interface of InAs1−xPx (x = 0.625) with In0.125Ga0.875As0.125Sb0.875, (110) orientation, at the in-plane lattice constant of GaSb; ML-HSE06 + spin-orbit coupling (remark: this method failed a lab check); valence-band offset (InAs0.375P0.625 minus In0.125Ga0.875As0.125Sb0.875): -0.72 eV
interface of InxAl1−xP (x = 0.3125) with ZnS1−xSex (x = 0.1875), (110) orientation, at the in-plane lattice constant of Ge; ML-HSE06 + spin-orbit coupling (remark: this method failed a lab check); valence-band offset (In0.3125Al0.6875P minus ZnS0.8125Se0.1875): 0.55 eV